A fitted model's guesses (not calculations)

Calculations on Mg₆MnNiO₈ in P4/mmm, no. 123 with ML-r2SCAN+U yield a mh of 1.9 m_0.
With ML-r2SCAN+rVV10, we obtain for Sr5STe4 in I4/m a mh of 0.7 m_0.
Calculations on rubidium dimolybdate in C2/c, no. 15 with ML-r2SCAN yield a mh of 19 m_0.
With ML-r2SCAN, we obtain for MgAl₂Se₄ in P4̄2m, no. 111 a mh of 1.3 m_0.
With ML-r2SCAN+rVV10, we obtain for W₂MoCl₆ in Cmce, no. 64 a mh of 7 m_0.
With ML-r2SCAN, we obtain for Sr2CeNpN4 in Pbam a mh of 4 m_0.
Calculations on Cs₄CaF₆ in R3̄c, no. 167 with ML-r2SCAN yield a mh of 14 m_0.
Calculations on Li₆Mn₂ON₂S in P4bm, no. 100 with ML-r2SCAN yield a mh of 2.5 m_0.
With ML-r2SCAN+rVV10, we obtain for SnGeS₂ in Pm, no. 6 a mh of 0.32 m_0.
Calculations on FrCsKRbTc₂F₁₂ in P3̄1c, no. 163 with ML-r2SCAN yield a mh of 48 m_0.
Calculations on Rb₆Ba₄Np₂TeSe₁₃ in C2/m, no. 12 with ML-r2SCAN+rVV10 yield a mh of 4 m_0.
With ML-r2SCAN, we obtain for CsZrF5 in P4/mmm a mh of 8 m_0.